Machine-learning estimates for possibly hypothetical materials (not simulated directly):

ErMg(110) on top of CrN(100)
functional: ML-r2SCAN+rVV10 with HSE06 band edges
remark: this method failed a lab check; 4f levels left out
n-type SBH: 0.43 eV

P6/mmm NbAu2(10-10) on P63/mmc BN(0001)
functional: ML-r2SCAN+rVV10 with HSE06 band edges
remark: this method failed a lab check
n-type SBH: 1.91 eV

P6/mmm VB2(10-11) on Fm-3m Rb2Te(111)
functional: ML-r2SCAN+rVV10 with HSE06 band edges
remark: this method failed a lab check
n-type SBH: 1.05 eV

V₂B₃(010) on top of CoAl₂O₄(100)
functional: ML-r2SCAN+rVV10 with HSE06 band edges
remark: this method failed a lab check
n-type SBH: 2.87 eV

LiPb(10-11) on top of Ga₂AsP(100) [zincblende (110)], coincidence cell 2
functional: ML-r2SCAN+rVV10 with HSE06 band edges
remark: this method failed a lab check
n-type SBH: 1.06 eV

monoclinic MoTe₂(001) on top of triclinic HfZrO₄(001) [baddeleyite (001)]
functional: ML-r2SCAN+rVV10 with HSE06 band edges
remark: this method failed a lab check
n-type SBH: 2.29 eV

Hf₂Si(001) on top of MgAl₂O₄(110)
functional: ML-r2SCAN+rVV10 with HSE06 band edges
remark: this method failed a lab check
n-type SBH: 2.61 eV

PtCoO₂(0001) on top of HfGeO₄(112)
functional: ML-r2SCAN+rVV10 with HSE06 band edges
remark: this method failed a lab check
n-type SBH: 2.99 eV

Fm-3m Ac(100) on Fm-3m LaN(100)
functional: ML-r2SCAN+rVV10 with HSE06 band edges
remark: this method failed a lab check
n-type SBH: -0.52 eV

HoRh(111) on top of BiNbO₄(010)
functional: ML-r2SCAN+rVV10 with HSE06 band edges
remark: this method failed a lab check; 4f levels left out
n-type SBH: 0.78 eV

FeAl₃Si₂(001) on top of SiC(110) (F-43m)
functional: ML-r2SCAN+rVV10 with HSE06 band edges
remark: this method failed a lab check
n-type SBH: 0.55 eV

Pt₂B(0001) on top of CaMoO₄(101)
functional: ML-r2SCAN+rVV10 with HSE06 band edges
remark: this method failed a lab check
n-type SBH: 1.33 eV